Surrogate-model predictions

{"compound": "P63/mcm Ti5Si3(10-11) on I41/amd ScVO4(100)", "method": "ML-r2SCAN+rVV10", "remark": "this method failed a lab check: work of separation", "separation work [J/m²]": 2.53}
{"compound": "Pnma germanium monosulfide (001)/Fm-3m barium fluoride (110) stack", "method": "ML-r2SCAN+rVV10", "separation work [J/m²]": 0.21}
{"compound": "P6_3/mmc cobalt(10-10)/Cmc2_1 tungsten diphosphide (021) stack", "method": "ML-r2SCAN+rVV10", "separation work [J/m²]": 3.12}
{"compound": "P-3m1 hafnium ditelluride (0001)/P2_1/c bismuth oxide (010) stack", "method": "ML-r2SCAN+rVV10", "remark": "this method failed a lab check: work of separation", "separation work [J/m²]": 0.23}
{"compound": "Al3Sc(111) on TaN(11−20) (ε-TaN structure)", "method": "ML-r2SCAN+rVV10", "remark": "this method has passed no lab check, and failed one on pairs that react", "ideal work of separation (W_sep) [J/m²]": 2.18}
{"compound": "P6/mmm YbSi2(11-20) on Fm-3m Xe(100)", "method": "ML-r2SCAN+rVV10", "remark": "this method failed a lab check: work of separation", "separation work [J/m²]": 0.21}
{"compound": "Pnma YCuS2(100)/Fm-3m magnesium oxide (100) stack", "method": "ML-r2SCAN+rVV10", "separation work [J/m²]": 0.39}
{"compound": "Fm-3m Co(110) on I4/mcm Cr5B3(112)", "method": "ML-r2SCAN+rVV10", "separation work [J/m²]": 4.42}